Formula & Space group & Theory & Electron polaron mass [m_e] \\
\hline
PrSCl & P4/nmm & ML-r²SCAN+rVV10 and r²SCAN & 0.69 \\
SrAg2GeSe4 & Ama2 & ML-DFT-r2SCAN & 0.287 \\
Mg₂BiNa₃Se₆ & C2/m & ML-DFT-r2SCAN & 0.55 \\
AlLa₃Sb₄O₁₆ & P1 & ML-DFT-r2SCAN & 0.80 \\
K₂ZnC₂O₆ & Fmmm & ML-DFT-r2SCAN & 2.02 \\
Tl2GeO3 & Cmc21 & ML-DFT-r2SCAN & 0.78 \\
Mo₃In₂O₁₂ & P-42₁m & ML-DFT-r2SCAN & 13.1 \\
ZnB2O4 & Imma & ML-DFT-r2SCAN & 0.76 \\
ThNI & P4/nmm & ML-DFT-r2SCAN & 1.19 \\
CaBiO(BO3) & P21/c & ML-DFT-r2SCAN & 1.51 \\
MgNaSb & P4/nmm & ML-DFT-r2SCAN & 0.43 \\
MnCa₂Ra₂Si₃O₁₁ & Pm & ML-DFT-r2SCAN & 0.82 \\
HBO₂ & P1 & ML-DFT-r2SCAN & 0.89 \\
Ba2TiO4 & P42/ncm & ML-DFT-r2SCAN & 1.80 \\
BiSr₄PO & I4mm & ML-r²SCAN+rVV10 and r²SCAN & 0.333 \\
Y7UCd6O25 & Imma & ML-DFT-r2SCAN & 5.8 \\